A fitted model's guesses (not simulated directly):

crystal & space group & case & functional & remark & result \\
\hline
ordered Mn$_3$Ge$_{0.5}$Si$_{0.5}$ & Amm2 & - & ML-r2SCAN & - & T$_{Debye}$ 449 K \\
CrGeS$_3$ & P2$_1$/m & - & ML-r²SCAN+rVV10 & - & reflectance at the dip 34 % \\
Na$_2$Ho$_6$Pa$_2$Ge$_8$O$_{31}$ & Fd$\bar{3}$m & - & ML-r2SCAN & - & average speed of sound 4.1 km/s \\
PtP$_2$ (100) [Pa$\bar{3}$]/Y$_2$GeO$_5$ (10$\bar{1}$) [C2/c] interface & - & - & ML-r²SCAN+rVV10 & - & interfacial dipole energy 1.1 eV \\
Pm-3m NbRh3(110) on P63/m Si3N4(0001) & - & - & ML-r²SCAN+rVV10 with HSE06 band edges & this method failed a lab check & E$_F$ − E$_v$ at the interface 1.8 eV \\
Rh$_3$Cu$_5$ & R$\bar{3}$m & - & ML-r2SCAN & - & magnitude of the spin polarization at the Fermi level 6 % \\
Sc2Br3Cl3 & P-1 & - & ML-r²SCAN+U+rVV10 & - & equivalent Debye temperature for the first phonon frequency moment 307 K \\
YZn$_2$Ba$_9$ & R$\bar{3}$m & - & ML-r2SCAN & - & cell volume per atom 50 Å3/atom \\
Ta$_2$Ga$_4$Ge$_3$Au & P4mm & - & ML-r2SCAN & - & single-crystal elastic constant C33 211 GPa \\
Yb2Ta9Ga9ReW3 & C2/c & - & ML-r2SCAN & - & interband ε$_2$ at 0.5 eV 70 \\
Mg2CuAu & P4/mmm & - & ML-r2SCAN & - & optical dielectric constant (imaginary part, 633 nm) 17 \\
Sr3Ca5MnSi2N9 & P21/c & - & ML-r²SCAN with spin–orbit coupling & - & CB spin splitting 0 meV \\
Mg$_2$Cu$_2$Ga & C2/m & - & ML-r2SCAN & - & solar absorptance of an opaque sample 26 % \\
Ba$_2$ZnCuSi$_4$O$_{12}$ & C2/c & at 300 K & ML-r2SCAN & - & median heat-carrier speed 2.3 km/s \\
C$_{16}$F$_{14}$CuISb$_2$S$_3$ & P$\bar{1}$ & - & ML-r²SCAN+rVV10 shifted to the HSE06 gap & - & predicted optical absorption onset relative to E$_g$ 0.09 eV \\
Ti$_{12}$Si$_{18}$Sn$_{14}$Ir$_7$ & P3m1 & - & ML-r2SCAN & - & density 7.2 g cm⁻³ \\